| compound | space group | system | functional | remark | result |
|---|---|---|---|---|---|
| NiBa3O4 | R3c, no. 161 | - | ML-r2SCAN | - | static relative permittivity 22.6 |
| TlKO2 | R-3m, no. 166 | - | ML-r²SCANh | without LO-TO splitting | top zone-centre optical mode 437 cm⁻¹ |
| P213 ZrOS(110) on Pn-3m Cu2O(110) | - | - | ML-r²SCAN+rVV10 with HSE06 band edges | - | valence band lineup (film measured from the substrate) -1.47 eV |
| AlGeB9O5 | P2_1/c, no. 14 | F-on-O substitution | an ML model of the study of a defect (r²SCAN, against HSE06's band edges) | further charges may be stable | defect formation energy for a midgap Fermi level, minimized over the allowed atomic chemical potentials 1.51 eV |